Estimates for ideal, clean interfaces

At the estimated r²SCAN+rVV10 level, a Cr(110) coating on LaPO4(001) (monazite type) (remark: this method failed a lab check: a work of adhesion's change between two substrates) shows a reversible work per unit area to separate the interface into two free surfaces of 1.29 J/m².

According to estimated r²SCAN+rVV10, orthorhombic NbB(010) grown on cubic ErMg(111) has a work per unit area to separate the interface into two free surfaces of 3.31 J/m².

At the estimated r²SCAN+rVV10 level, orthorhombic Nb2C(201) grown on trigonal MgBe2N2(0001) (remark: this method failed a lab check: work of separation) shows a work per unit area to separate the interface into two free surfaces of 2 J/m².

According to estimated r²SCAN+rVV10, a Be(0001) coating on SiO2(100) (rutile structure) (remark: this method failed a lab check: a work of adhesion's change between two substrates) has a reversible work per unit area to separate the interface into two free surfaces of 0.15 J/m².